Estimated by a model fitted to DFT

We ran estimated HSE06 on the Ti_Zr substitutional defect as a nearest neighbour of As at a site normally held by O in monoclinic ZrO2 and found that its stabilization energy of the pair in As_O(+7) + Ti_Zr(0) → As_O–Ti_Zr(+7) is 1.12 eV. We ran ML-HSE06 on one Mn atom in place of a host Al atom in the first coordination shell of substitutional C on the N site in wurtzite AlN (P63mc) and found that its binding energy (positive if they attract) (C_N(0) + Mn_Al(+1) → C_N–Mn_Al(+1)) is 1.68 eV. When Be replacing a Ga atom paired with Mo at a Ga site in zinc-blende GaSb (F-43m) is calculated with ML-predicted HSE06, the defect-pair binding energy for Be_Ga(-1) + Mo_Ga(0) → Be_Ga–Mo_Ga(-1) is 0.04 eV. When the As_O-Ga_i pair in monoclinic Ga2O3 is calculated with estimated HSE06, the binding energy (positive if they attract) (As_O(-1) + Ga_i(+1) → As_O–Ga_i(0)) is 1.16 eV. When N at a site normally held by C and the Cd-on-Si substitution side by side in 4H-SiC is calculated with estimated HSE06, the binding energy associated with Cd_Si(-1) + N_C(+1) → Cd_Si–N_C(0) is 1.43 eV. We ran estimated HSE06 on Al at a site normally held by Ga adjacent to Mn at a site normally held by Ga in zinc-blende GaP and found that its complex binding energy with E_F at the conduction band's bottom is 0.03 eV. We ran surrogate HSE06 on the Sn_Al-Te_O pair in α-Al2O3 (R-3c) and found that its pair binding energy (Sn_Al(-1) + Te_O(0) → Sn_Al–Te_O(-1)) is 0.77 eV. When the Hf_Zn-V_O complex in wurtzite ZnO (P63mc) is calculated with ML-predicted HSE06, the pair binding energy for a Fermi level at the valence band's top is -1.88 eV. We ran ML-HSE06 on an In_Sn substitution paired with sulfur on the oxygen site in rutile SnO2 and found that its energy released by the reaction In_Sn(-1) + S_O(0) → In_Sn–S_O(-1) is 0.24 eV. When nitrogen on the boron site beside substitutional fluorine on the nitrogen sublattice in bulk hexagonal BN is calculated with ML-estimated HSE06, the binding energy evaluated at the valence band's top is -0.18 eV. When the 1NN complex of interstitial K with a single Ga vacancy in zinc-blende GaAs (F-43m) is calculated with ML-HSE06, the binding energy for v_Ga(-2) + K_i(+1) → v_Ga–K_i(-1) is 1.09 eV. We ran surrogate HSE06 on one Sr atom in place of a host In atom next to a vacancy left by a missing In atom in bixbyite In2O3 (Ia-3) and found that its binding energy (positive if they attract) (Sr_In(-1) + v_In(+1) → Sr_In–v_In(0)) is 1.56 eV. When a Mg_Al substitution paired with a Sc atom occupying an Al site in zinc-blende AlAs (F-43m) is calculated with ML-estimated HSE06, the binding energy of the complex formed via Mg_Al(-1) + Sc_Al(0) → Mg_Al–Sc_Al(-1) is 0.01 eV. We ran surrogate HSE06 on La on Hf's site next to interstitial Mn in polar orthorhombic HfO2 and found that its binding energy of the +4 complex is 1.26 eV. When a Be atom occupying a Zn site paired with a Sc_Zn substitution in crystalline InGaZnO4, with Ga and Zn ordered in rows is calculated with ML-HSE06, the binding energy for Be_Zn(0) + Sc_Zn(+1) → Be_Zn–Sc_Zn(+1) is 0.14 eV. We ran ML-HSE06 on substitutional Ba on the Hf site in the first coordination shell of Al on the Si sublattice in HfSiO4 (I41/amd) and found that its binding energy (positive if they attract) (Al_Si(0) + Ba_Hf(+1) → Al_Si–Ba_Hf(+1)) is 0.44 eV. We ran ML-HSE06 on interstitial Ni immediately neighbouring one Li atom in an interstitial position in Si-I and found that its stabilization energy of the pair in Li_i(+1) + Ni_i(0) → Li_i–Ni_i(+1) is 0.08 eV. We ran estimated HSE06 on Ba on Si's site next to interstitial Be in sinoite (Si2N2O) and found that its binding energy, neutral complex from neutral partners is 6.98 eV. When the Si_Be substitutional defect and Co at an interstitial site on neighbouring sites in wurtzite BeO is calculated with ML-predicted HSE06, the charge-neutral pair binding energy is 1.71 eV. When C on N's site next to Sr on Si's site in β-Si3N4 is calculated with ML-estimated HSE06, the neutral complex dissociation energy is 1.59 eV. We ran ML-HSE06 on a complex of carbon in place of one oxygen atom and scandium replacing a silicon atom in α-quartz SiO2 and found that its binding energy (positive if they attract) (Fermi level at mid-gap) is 0.09 eV. We ran surrogate HSE06 on C on the Ti sublattice in the first coordination shell of the Ag-on-Ti substitution in rutile TiO2 (P42/mnm) and found that its neutral-state association energy is 0.93 eV. When a nitrogen interstitial beside titanium at a magnesium site in MgO (Fm-3m) is calculated with surrogate HSE06, the binding energy (attraction positive) for Ti_Mg(+1) + N_i(0) → Ti_Mg–N_i(+1) is 1.84 eV. We ran surrogate HSE06 on the first-neighbour pair formed by the La-on-Ga substitution and a single Be atom replacing Ga in hexagonal GaN and found that its binding energy (positive if they attract) (Be_Ga(0) + La_Ga(0) → Be_Ga–La_Ga(0)) is 0.86 eV. We ran ML-predicted HSE06 on the Cr_i defect next to B occupying one C site in C (Fd-3m) and found that its binding energy at E_F = the valence band's top is 2.95 eV. We ran ML-estimated HSE06 on a fluorine atom at an interstitial site next to interstitial sodium in zinc-blende SiGe (F-43m) (an ordered alloy) and found that its binding energy for F_i(-1) + Na_i(+1) → F_i–Na_i(0) is 0.56 eV. When the Co_i-Cu_i complex in zinc-blende InP is calculated with ML-estimated HSE06, the association energy for Co_i(+1) + Cu_i(+1) → Co_i–Cu_i(+2) is -0.12 eV. We ran ML-predicted HSE06 on Ga occupying one Sr site and a single Cu atom replacing Ti side by side in tetragonal SrTiO3 and found that its complex binding energy for total charge -2 is 0.35 eV. When a nearest-neighbor pair of a Sc_W substitution and a Be_W substitution in 2H-WS2 (P63/mmc) is calculated with ML-estimated HSE06, the binding energy (positive if they attract) (Fermi level at mid-gap) is 0.12 eV. When W on Ge's site next to Zn on Ge's site in diamond-cubic Ge is calculated with ML-estimated HSE06, the binding energy (positive if they attract) (W_Ge(+2) + Zn_Ge(-2) → W_Ge–Zn_Ge(0)) is 1.48 eV. When Mg on the Zr sublattice as a nearest neighbour of Li substituting for Hf in Hf0.5Zr0.5O2 in hafnia's polar orthorhombic form, with Hf and Zr in alternate (001) planes is calculated with estimated HSE06, the binding energy (positive if they attract) (Li_Hf(0) + Mg_Zr(+1) → Li_Hf–Mg_Zr(+1)) is 1.45 eV. When substitutional indium on the scandium sublattice paired with a Cr_i interstitial in bixbyite Sc2O3 is calculated with ML-estimated HSE06, the neutral-state association energy is 0.29 eV.